Surrogate-model predictions

rhodium (111)/dicobalt silicide (001) interface
functional: estimated r²SCAN+rVV10
W$_{sep}$: 4.75 J m-2

TaNi$_{2}$ (110)/Pd$_{3}$Sn (110) interface
functional: estimated r²SCAN+rVV10
W$_{sep}$: 3.9 J m-2

cobalt monogermanide (100)/bismuth tetratitanate (100) interface
functional: estimated r²SCAN+rVV10
remark: this method failed a lab check: work of separation
W$_{sep}$: 0.51 J m-2

tetragonal hafnium oxide (001)/lead selenide (100) interface
functional: estimated r²SCAN+rVV10
W$_{sep}$: 0.48 J m-2

cobalt monosilicide (100)/LuMg (110) interface
functional: estimated r²SCAN+rVV10
W$_{sep}$: 3.28 J m-2

Cmcm BaPd(010) on P21/m ZrS3(001)
functional: estimated r²SCAN+rVV10
remark: this method failed a lab check: work of separation
W$_{sep}$: 1.21 J m-2

palladium diselenide (001)/cesium oxide (10$\bar{1}$4) interface
functional: estimated r²SCAN+rVV10
W$_{sep}$: 0.57 J m-2

dinickel germanide (101)/dicobalt silicide (101) interface
functional: estimated r²SCAN+rVV10
W$_{sep}$: 5.22 J m-2